{"compound": "SrCa10Mg4In3Pd2", "space_group": "P4/mmm", "method": "ML-DFT-r2SCAN", "plasma energy ħω_p [eV]": 3.57}
{"compound": "CaZr3Ti9In3 intermetallic", "space_group": "P4/m, No. 83", "method": "ML-DFT-r2SCAN", "plasma energy ħω_p [eV]": 1.65}
{"compound": "LaTiIr2Al intermetallic", "space_group": "I-4m2, No. 119", "method": "ML-DFT-r2SCAN", "plasma energy ħω_p [eV]": 3.50}
{"compound": "calcium indium germanide (CaIn3Ge4)", "space_group": "I-4m2, No. 119", "method": "ML-DFT-r2SCAN", "plasma energy ħω_p [eV]": 3.45}